Values estimated by a neural network for possibly hypothetical materials (not calculations)

Task: estimate the ML-r2SCAN+rVV10 with HSE06 band edges result for P-4m2 Si3Ge(210) [diamond structure (310)] covered by P63/mmc WB2(0001) (remark: this method failed a lab check).
Answer: barrier height ΦBp 0.42 eV

Q: What does ML-r2SCAN+rVV10 with HSE06 band edges give for Pm-3m SrMg(100) on I4/mmm Ba2SnO4(001) (remark: this method failed a lab check)?
A: The barrier height ΦBp is 4.06 eV.